# Surrogate-model predictions for known or invented materials (not calculations)

* tetragonal InAg2 in I4/mmm: ML-r²SCAN+rVV10 bulk modulus 89 GPa
* tetragonal CaSbO4 in I4_1md: ML-hybrid DFT (HSE06) predicted band gap 0.80 eV